Estimates for ideal, clean interfaces

[surrogate r²SCAN+rVV10] P63/mmc BaNiO3(10-10) on P63/mmc Al5C3N(0001): work of separation = 0.83 J/m²
[surrogate r²SCAN+rVV10] CuAu(101)/HfO2(001) (baddeleyite type) interface (remark: this method failed a lab check: a work of adhesion's change between two substrates): work of separation = 1.05 J/m²
[surrogate r²SCAN+rVV10] trigonal Sc2C(0001)/cubic MgAl2O4(100) interface (remark: this method failed a lab check: work of separation): work of separation = 2.91 J/m²
[surrogate r²SCAN+rVV10] cubic SrPd2(110)/cubic Si(100) interface (remark: this method failed a lab check: work of separation): work of separation = 3.07 J/m²
[surrogate r²SCAN+rVV10] Im-3m Nb(110) on Pm-3m Ca3PN(100) (remark: this method failed a lab check: work of separation): work of separation = 1.79 J/m²
[surrogate r²SCAN+rVV10] monoclinic TaSb2(10-1)/M-LiTa3O8(010) interface (remark: this method failed a lab check: work of separation): work of separation = 0.48 J/m²
[surrogate r²SCAN+rVV10] Pm-3m ThTe(111) on Pm-3m TbHg(110): work of separation = 2.02 J/m²
[surrogate r²SCAN+rVV10] cubic TaN(100)/orthorhombic SiS2(110) interface (remark: this method failed a lab check: work of separation): work of separation = 0.47 J/m²
[surrogate r²SCAN+rVV10] L12 ThRh3(111)/cubic GeTe(100) interface (remark: this method failed a lab check: work of separation): work of separation = 2.7 J/m²
[surrogate r²SCAN+rVV10] tetragonal VNi3(101)/orthorhombic RuB2(100) interface: work of separation = 4.99 J/m²
[surrogate r²SCAN+rVV10] hexagonal NbN(10-11)/cubic YB6(111) interface: work of separation = 2.78 J/m²
[surrogate r²SCAN+rVV10] TiSi2(111) [Fddd]/fluorite ThO2(110) interface (remark: this method failed a lab check: work of separation): work of separation = 0.98 J/m²
[surrogate r²SCAN+rVV10] CsCl-type NdZn(100)/orthorhombic Ir2Si(001) interface: work of separation = 3.89 J/m²
[surrogate r²SCAN+rVV10] Fm-3m Co2MnGe(100) on I-42d ZnGeAs2(100) (remark: this method failed a lab check: work of separation): work of separation = 2.66 J/m²
[surrogate r²SCAN+rVV10] rhombohedral B13C2(01-12)/orthorhombic CaTiO3(010) interface (remark: this method failed a lab check: work of separation): work of separation = 3.42 J/m²
[surrogate r²SCAN+rVV10] cubic Nb3Pt(111)/trigonal MgCl2(0001) interface (remark: this method failed a lab check: work of separation): work of separation = 0.44 J/m²
[surrogate r²SCAN+rVV10] P63/mmc NiSb(10-10) on P63mc Ru7B3(10-10): work of separation = 2.58 J/m²
[surrogate r²SCAN+rVV10] rhombohedral NiS(11-20)/α-BiNbO4(010) interface (remark: this method failed a lab check: work of separation): work of separation = 0.38 J/m²
[surrogate r²SCAN+rVV10] tetragonal SrGa4(112)/tetragonal TiAl(001) interface: work of separation = 3.21 J/m²
[surrogate r²SCAN+rVV10] Cmcm CaAg(111) on P21/c MoO2(10-1): work of separation = 1.91 J/m²
[surrogate r²SCAN+rVV10] Fm-3m Cu(111) on I4/mmm SrO2(001) (remark: this method failed a lab check: work of separation): work of separation = 0.77 J/m²
[surrogate r²SCAN+rVV10] C40 TaGe2(0001)/cubic Xe(111) interface (remark: this method failed a lab check: work of separation): work of separation = 0.29 J/m²
[surrogate r²SCAN+rVV10] tetragonal Ti5Si4(001)/cubic NaF(100) interface (remark: this method failed a lab check: work of separation): work of separation = 0.82 J/m²
[surrogate r²SCAN+rVV10] cubic InSb(111)A/hexagonal BaAgSb(0001) interface: work of separation = 0.94 J/m²